Surrogate-model predictions

1. film of Rh(111) on NbO(110): ML-predicted r²SCAN+rVV10 (remark: this method has passed no lab check, and failed one on pairs that react) work of separation W_sep 3.78 J m⁻²
2. Cmcm VB(010) on Pm-3m YbPd(111): ML-predicted r²SCAN+rVV10 work of separation W_sep 3.42 J m⁻²
3. P21/c La2Si2O7(001) on P42/mnm MnO2(101): ML-predicted r²SCAN+rVV10 work of separation W_sep 1.71 J m⁻²
4. P21/m Ta2Se3(10-1) on P21/m Nb2Se3(10-1): ML-predicted r²SCAN+rVV10 work of separation W_sep 0.69 J m⁻²
5. Fd-3m LiGa(110) deposited on Fm-3m NaBr(100): ML-predicted r²SCAN+rVV10 (remark: this method failed a lab check: work of separation) work of separation W_sep 0.35 J m⁻²
6. Pnma NiSi(111) on Fm-3m Th(111): ML-predicted r²SCAN+rVV10 work of separation W_sep 3.63 J m⁻²
7. Pm-3m TiTc(111) deposited on Pm-3m KMgF3(110): ML-predicted r²SCAN+rVV10 (remark: this method failed a lab check: work of separation) work of separation W_sep 0.83 J m⁻²
8. film of CuPd(110) on ZnF2(100): ML-predicted r²SCAN+rVV10 (remark: this method has passed no lab check, and failed one on pairs that react) work of separation W_sep 0.53 J m⁻²